Provenance: each value below was estimated by a machine-learned model emulating the named method, and none was calculated or measured. Some random noise has been added.

ML-predicted HSE association energy for neutral defects (positive if bound) for Li_Ge–Li_i in diamond-cubic Ge (Fd-3m, #227): about 1.7 eV.
Based on ML-predicted r2SCAN+rVV10, the film-substrate work of separation (including relaxation, with the impurity remaining on the surface where it is more stable) for the nickel monoaluminide (110)/rhenium diboride (11-20) (rhenium diboride type) interface after the addition of N at 8.0 atoms per nm² (remark: this method has passed no lab check, and failed one on pairs that react) is estimated at 3.5 J m-2.
If you need the segregation energy (final minus initial energy as the dopant leaves the semiconductor interior for the best interface site) for an extra N atom between lattice sites at an interface site in the tungsten digermanide/silicon(110) stack (remark: an idealized interface), ML-predicted r²SCAN gives -1.3 eV.
Using ML-predicted HSE, we find that the binding energy (positive if they attract) (between neutral defects) for Nb on Ti's site next to interstitial Pt in tetragonal SrTiO3 (I4/mcm) is 0.54 eV.
With exchange and correlation described by ML-predicted HSE, the interstitial binding energy (relative to the existing neutral cluster and a distant neutral interstitial, positive if bound) for the defect in Ge made by adding an interstitial Fe atom to the vacancy-dopant cluster NV is 3.6 eV.
Our ML-predicted r2SCAN+rVV10 estimate of the work of separation (relaxed separated slabs minus the joined interface, per unit area, with the impurity on its preferred side) for molybdenum(110) deposited over 8.0 atoms of N per square nanometre on V-terminated SrVO3(001) (cubic perovskite type) (remark: this method has passed no lab check, and failed one on pairs that react) is 0.77 J m-2.
In the case of Be on the Si sublattice at the boundary between silicon(111) and a film of rhodium (remark: an idealized interface), the interfacial dopant segregation energy from ML-predicted r²SCAN is -1.7 eV.
For scandium(0001) on TaN-terminated ditantalum nitride (11-21) (ε-Fe2N type) with Cl impurities at 9.8e14 cm⁻² between them (remark: this method has passed no lab check, and failed one on pairs that react), we find the ML-predicted r2SCAN+rVV10 work of separation (relaxed, with the impurity staying on whichever surface gives the lower energy) to be 0.90 J m-2.
Property: binding energy (positive if they attract) (between neutral defects); system: the Pd interstitial neighboring the Ni interstitial in α-germanium; ML-predicted HSE value: 0.92 eV.
Method: ML-predicted HSE; property: binding energy E$_b$ (> 0 is attractive) for neutral pair from neutral constituents; structure: interstitial O next to interstitial Ru in α-Al2O3 (R-3c); value: 4.1 eV.
If ML-predicted r²SCAN is used for the iron(110)/nickel germanide (210) (MnP type) boundary decorated with 1/4 ML of N (remark: not checked against measurements), the resulting relaxed separation energy per unit area is 2.7 J m-2.
